Values estimated by a neural network for real and hypothetical materials (not calculations).

ML-r2SCAN+rVV10 with HSE06 band edges run on film of P63/mmc Cd(0001) on P-3c1 Mg4Nb2O9(0001) (remark: this method failed a lab check) finished: Schottky barrier Φ_n = 1.76 eV
ML-r2SCAN run on a-Si0.59Al0.29Y0.12O1.283N0.341 (remark: a learned potential made the glass) finished: estimated band gap (tail states included) = 3.73 eV
ML-HSE06 run on KLa2SbO6 in R-3 finished: static ε_r = 16.3
ML-HSE06 on a learned potential's paths run on GST124 (GeSb2Te4) in R-3m, tellurium diffusion via vacancies, ion charge: -2, path: the easiest finished: migration energy = 0.98 eV
ML-r2SCAN run on amorphous SiO2/HfO2 stack with an oxide layer whose cations are 50% cesium and 50% niobium (remark: a learned potential made the glass; this method failed a lab check; the HfO2 is largely crystalline) finished: shift in threshold voltage = -1.214 V
ML-r2SCAN+rVV10 with HSE06 band edges run on film of Im-3m Ta(110) on R-3m Cs2O(0001) (remark: this method failed a lab check) finished: Schottky barrier Φ_n = 1.70 eV
ML-r2SCAN+rVV10 run on Pm-3m TbHg(111)/P63mc Ru7B3(10-10) junction, coincidence cell 2 (remark: this method failed a lab check) finished: separation work = 3.97 J/m²
ML-HSE06 run on Ba2SiTe2S2 in P21/m, (011) slab, from the bulk band edges finished: ionisation energy = 4.66 eV
ML-r2SCAN run on MgIrAuIn in F-43m finished: K_0 = 143 GPa
ML-r2SCAN with HSE06 band edges run on Cs2LiGe3Sb in P213, interstitial Cs, in the growth that favours it most (remark: further charges may be stable) finished: formation energy (E_F = E_g/2) = 1.69 eV
ML-r2SCAN+rVV10 run on I-42d SiO2(101)/I4/mmm Ca4P2O(001) junction (remark: this method failed a lab check) finished: separation work = 1.94 J/m²
ML-r2SCAN+rVV10 run on amorphous In69Si31 oxide (remark: a learned potential made the glass) finished: elastic modulus (E) = 93 GPa
ML-r2SCAN+rVV10 run on Fddd SrN6(011)/R-3c Al2O3(11-23) junction (remark: this method failed a lab check) finished: separation work = 1.06 J/m²
ML-HSE06 run on gallium(II) sulfide (GaS) in P-6m2, fluorine at the sulfur position (F_S) (remark: further charges may be stable) finished: ε(+1/0) − E_v = 1.23 eV
ML-r2SCAN run on crystalline RuTi gate on a-ZrO2, interfacial oxygen 2 nm⁻² (remark: a learned potential made the glass; this method failed a lab check) finished: effective work function (EWF) = 3.81 eV
ML-r2SCAN with hybrid band edges run on film of a-Y0.9Nb0.1O1.6 on 4H-SiC (remark: a learned potential made the glass; this method failed a lab check) finished: CBO (Y0.9Nb0.1O1.6 relative to 4H-SiC) = -0.11 eV
ML-r2SCAN run on KTlIrF6 in P-31c finished: estimated E_g = 0.48 eV
ML-HSE06 run on MgAl2SnO6 in R3 finished: estimated E_g = 5.41 eV
ML-r2SCAN run on K2Cd6Mo in P-3m1 finished: estimated E_g = 0.00 eV
ML-r2SCAN+rVV10 with HSE06 band edges run on Pb2Ti3O8 in C2/m, aluminum at the titanium position (Al_Ti) (remark: further charges may be stable) finished: ε(0/-1) − E_v = 0.20 eV
ML-HSE06 run on SrZr2O5 in Pna21 finished: static ε_r = 24.3
ML-r2SCAN+rVV10 run on Ce(001) bonded to HfC(110) (remark: this method failed a lab check) finished: ideal work of separation (W_sep) = 4.18 J/m²
ML-HSE06+SOC run on junction between Si0.625Ge0.3125Sn0.0625 and In0.5625Al0.4375As0.0625P0.9375 on Ge(110) (remark: this method failed a lab check) finished: CBO (In0.5625Al0.4375As0.0625P0.9375 relative to Si0.625Ge0.3125Sn0.0625) = 0.30 eV
ML-r2SCAN+rVV10 run on amorphous 38.9Al2O3–38.9SiO2–22.2HfO2 (mol%) (remark: a learned potential made the glass) finished: energy of formation from the elements = -3.21 eV atom⁻¹
ML-r2SCAN run on Ta4Nb2Fe12Ge14C3 in P6/mmm finished: E_form = -0.09 eV atom⁻¹
ML-r2SCAN run on ErSb on GaN(10-10) finished: specific interfacial energy = 0.66 J/m²
ML-r2SCAN+rVV10 run on P42/mnm GeO2(101) on I-4 Cu2ZnSnS4(001) (remark: this method failed a lab check) finished: separation work = 0.78 J/m²
ML-r2SCAN run on NaBiCrMoO8 in I-4 finished: effective hole mass = 2.25 m_0
ML-r2SCAN run on AlZn4BO10 in P21, at a temperature of 300 K finished: κ_lat without phonon-isotope scattering = 4.4 W/mK
ML-r2SCAN with HSE06 band edges run on Al2InGaCu4Se8 in P-1, gallium-on-copper antisite defect (Ga_Cu), optimal growth conditions for forming the defect (remark: further charges may be stable) finished: formation energy (E_F = E_g/2) = 1.15 eV
ML-r2SCAN+rVV10 run on bilayer AgInP2Se6 (remark: this method failed a lab check) finished: interfacial work of separation = 0.266 J/m²
ML-r2SCAN run on CaY3V4GaIr13 in R3m finished: estimated E_g = 0.00 eV